Approximate values from a learned model for materials that may not exist (not first-principles results):

Na2In10GaGePt6 (P-3m1) by ML-DFT (r2SCAN) -> direction-averaged coefficient of linear thermal expansion (CLTE) at 300 K 15.3 ×10⁻⁶ K⁻¹
Ca4AlCo2Pt3Rh6 (Cmmm) by ML-r2SCAN, quasi-harmonic to first order -> r2SCAN-calculated average linear thermal expansivity at T = 300 K 10.5 ×10⁻⁶ K⁻¹
Al₄Mn₂Ti₃Sc₃ (Imm2) by ML-r2SCAN, quasi-harmonic to first order -> r2SCAN-calculated average linear thermal expansivity at T = 300 K 10.7 ×10⁻⁶ K⁻¹
Al2CdSe3 (Pmma) by ML-r2SCAN, quasi-harmonic to first order -> r2SCAN-calculated average linear thermal expansivity at T = 300 K 8.6 ×10⁻⁶ K⁻¹
Al₂YLaO₆ (Pmn2₁) by ML-r2SCAN, quasi-harmonic to first order -> r2SCAN-calculated average linear thermal expansivity at T = 300 K 7.5 ×10⁻⁶ K⁻¹
SrSnBi₂O₆ (R-3) by ML-DFT (r2SCAN) -> direction-averaged coefficient of linear thermal expansion (CLTE) at 300 K 8.2 ×10⁻⁶ K⁻¹
Rh₂Cr₃Al₃S₁₂ (R-3) by ML-r2SCAN, quasi-harmonic to first order -> r2SCAN-calculated average linear thermal expansivity at T = 300 K 7.2 ×10⁻⁶ K⁻¹
Nb₃CaC₃ (I4₁32) by ML-r2SCAN, quasi-harmonic to first order -> r2SCAN-calculated average linear thermal expansivity at T = 300 K 5.7 ×10⁻⁶ K⁻¹
Hg₂Zr (Fdd2) by ML-DFT (r2SCAN) -> direction-averaged coefficient of linear thermal expansion (CLTE) at 300 K 15.5 ×10⁻⁶ K⁻¹
USr₂RbS₅ (Immm) by ML-r2SCAN, quasi-harmonic to first order -> r2SCAN-calculated average linear thermal expansivity at T = 300 K 16.5 ×10⁻⁶ K⁻¹
Sr₅Te₃SeS (P2₁2₁2) by ML-DFT (r2SCAN) -> direction-averaged coefficient of linear thermal expansion (CLTE) at 300 K 14.8 ×10⁻⁶ K⁻¹
Ru₂RbCs₃O₈ (P-3m1) by ML-r2SCAN, quasi-harmonic to first order -> r2SCAN-calculated average linear thermal expansivity at T = 300 K 23.0 ×10⁻⁶ K⁻¹
Ca2SiO4 (I-42d) by ML-r2SCAN, quasi-harmonic to first order -> r2SCAN-calculated average linear thermal expansivity at T = 300 K 4.0 ×10⁻⁶ K⁻¹
Hf₃N₄ (R-3m) by ML-r2SCAN, quasi-harmonic to first order -> r2SCAN-calculated average linear thermal expansivity at T = 300 K 8.4 ×10⁻⁶ K⁻¹
Sr₈GeIrO₁₂ (I-42m) by ML-r2SCAN, quasi-harmonic to first order -> r2SCAN-calculated average linear thermal expansivity at T = 300 K 11.6 ×10⁻⁶ K⁻¹
Ni2Ge (Pmmn) by ML-DFT (r2SCAN) -> direction-averaged coefficient of linear thermal expansion (CLTE) at 300 K 13.2 ×10⁻⁶ K⁻¹
Be3V2O8 (Cmce) by ML-DFT (r2SCAN) -> direction-averaged coefficient of linear thermal expansion (CLTE) at 300 K 5.7 ×10⁻⁶ K⁻¹
YGeO₃ (Pnma) by ML-r2SCAN+U -> direction-averaged coefficient of linear thermal expansion (CLTE) at 300 K 8.3 ×10⁻⁶ K⁻¹
V5Si3W2O17 (P21) by ML-r2SCAN+U -> direction-averaged coefficient of linear thermal expansion (CLTE) at 300 K 4.2 ×10⁻⁶ K⁻¹
Fe₄Ti₃P₄ (Immm) by ML-DFT (r2SCAN) -> direction-averaged coefficient of linear thermal expansion (CLTE) at 300 K 10.7 ×10⁻⁶ K⁻¹
TlGaSe2 (P4/nmm) by ML-DFT (r2SCAN) -> direction-averaged coefficient of linear thermal expansion (CLTE) at 300 K 22.8 ×10⁻⁶ K⁻¹
LaScGaB2O7 (P21/m) by ML-r2SCAN, quasi-harmonic to first order -> r2SCAN-calculated average linear thermal expansivity at T = 300 K 7.3 ×10⁻⁶ K⁻¹
Sr₈CrO₃₂S₇ (Cmm2) by ML-r2SCAN, quasi-harmonic to first order -> r2SCAN-calculated average linear thermal expansivity at T = 300 K 17.1 ×10⁻⁶ K⁻¹
In₂Sr₂Ba (P4/mbm) by ML-r2SCAN, quasi-harmonic to first order -> r2SCAN-calculated average linear thermal expansivity at T = 300 K 19.2 ×10⁻⁶ K⁻¹